Estimates, from a fitted model

Columns: ML-estimated elastic constant c11 [GPa]; ML-estimated formation enthalpy [eV/at.]; ML-estimated bulk modulus K [GPa]
Fe0.35Pt0.65, 341 -0.23 240
F2, 6.3 -0.22 4.01
In3Y2, 98 -0.62 65
Ti0.8Sr0.2O2, 235 -3.29 149
Sr3Tm2S6, 102 -2.40 59
Rb2BiAgCl6, 43.1 -1.48 26.8
K3RbCr2O8, 50 -2.08 27.9
Pt0.92La0.08O1.909, 315 -0.79 216
Co0.02Au0.98, 193 0.04 176
Hf0.53Eu0.47O1.909, 314 -3.69 183
HoSb2Ru2, 195 -0.60 115
LaBi12Fe4, 98 -0.05 66
Ta0.23W0.77 (space group Im-3m), 470 -0.11 285
Li2Ge2O3, 84 -1.76 40.6
Dy6Hf6Hg2S23, 120 -1.84 78
Nd1.98Ce0.02O3, 212 -3.75 135
SnBi12As2O25, 109 -1.36 66
Hf2GaNi2H5, 234 -0.42 135
CsMgBr4, 21.0 -1.71 11.5
RuTaO4, 460 -2.19 254
Cr3Pd13, 226 -0.10 176
CsZnCl3, 24.7 -1.88 13.7
GdNi12, 253 -0.15 171
Ta0.4Au0.6, 274 -0.12 199